Surrogate-model predictions

surrogate r²SCAN+rVV10 gives Ta (110)/Y2SiO5 (20-1) (remark: this method failed a lab check: work of separation) an ideal work of separation of 1.75 J/m².